AgCuY6Ca (Fm-3m, No. 225) by ML-r²SCAN+rVV10 => resistivity times mean free path 37 ×10⁻¹⁶ Ω m²
Y6Sb5Te (C2/m, No. 12) by ML-r²SCAN+rVV10 => resistivity times mean free path 40 ×10⁻¹⁶ Ω m²
Ru15Pd3Mg2Hf20 (Pm-3n, No. 223) by ML-r²SCAN => resistivity times mean free path 30 ×10⁻¹⁶ Ω m²
Hf2Y6ON (Fm-3m, No. 225) by ML-r²SCAN => resistivity times mean free path 23 ×10⁻¹⁶ Ω m²
Sn3Ni8Ca3 (C2/m, No. 12) by ML-r²SCAN => resistivity times mean free path 18 ×10⁻¹⁶ Ω m²
Rh5Al2P (Pbam) by ML-r²SCAN => resistivity times mean free path 19 ×10⁻¹⁶ Ω m²
Au3Y5 (P42/mcm, No. 132) by ML-r²SCAN => resistivity times mean free path 30 ×10⁻¹⁶ Ω m²
Mg4Au3Ge (Pmm2) by ML-r²SCAN => resistivity times mean free path 14 ×10⁻¹⁶ Ω m²
Zn3PdBa2 (Fmmm, No. 69) by ML-r²SCAN => resistivity times mean free path 18 ×10⁻¹⁶ Ω m²
CoTaAs (P-62m, No. 189) by ML-r²SCAN => resistivity times mean free path 24 ×10⁻¹⁶ Ω m²
UYSe3 (Cmcm, No. 63) by ML-r²SCAN => resistivity times mean free path 426 ×10⁻¹⁶ Ω m²
RuPd3In4 (P4/mmm) by ML-r²SCAN => resistivity times mean free path 14 ×10⁻¹⁶ Ω m²
VCaO3 (Pm-3m, No. 221) by ML-r²SCAN+U => resistivity times mean free path 20 ×10⁻¹⁶ Ω m²
AuMg9Zr2 (P4/mmm, No. 123) by ML-r²SCAN => resistivity times mean free path 20 ×10⁻¹⁶ Ω m²
Co2LaSi (P63/mmc, No. 194) by ML-r²SCAN => resistivity times mean free path 14 ×10⁻¹⁶ Ω m²
Pt4MnY2Ge3 (P-4m2, No. 115) by ML-r²SCAN => resistivity times mean free path 23 ×10⁻¹⁶ Ω m²